{"formula": "Hf7Al3CuGe2Ir4", "sg": "Pmmm, No. 47", "xc": "ML-r2SCAN meta-GGA", "heat of formation [eV atom⁻¹]": -0.80}
{"formula": "Ag-Ca-In compound AgCaIn4", "sg": "P4/nbm, No. 125", "xc": "ML-r2SCAN meta-GGA", "heat of formation [eV atom⁻¹]": -0.28}
{"formula": "Ba-Ir-In compound Ba2Ir5In3", "sg": "P-4m2, No. 115", "xc": "ML-r2SCAN meta-GGA", "heat of formation [eV atom⁻¹]": -0.26}
{"formula": "Co2AlO2N", "sg": "Cc", "xc": "ML-r2SCAN meta-GGA", "heat of formation [eV atom⁻¹]": -1.36}
{"formula": "bismuth tin oxide (Bi2Sn2O5)", "sg": "P-3m1, No. 164", "xc": "ML-r2SCAN+rVV10", "heat of formation [eV atom⁻¹]": -1.26}
{"formula": "Y-Ti-Pt-Ga compound Y2TiPt3Ga4", "sg": "P-4m2, No. 115", "xc": "ML-r2SCAN meta-GGA", "heat of formation [eV atom⁻¹]": -0.95}
{"formula": "potassium lead cadmium fluoride (K3PbCd2F9)", "sg": "P-3m1, No. 164", "xc": "ML-r2SCAN0", "heat of formation [eV atom⁻¹]": -2.71}
{"formula": "Ti7HfGe4B", "sg": "Amm2, No. 38", "xc": "ML-DFT (PBEsol)", "heat of formation [eV atom⁻¹]": -0.74}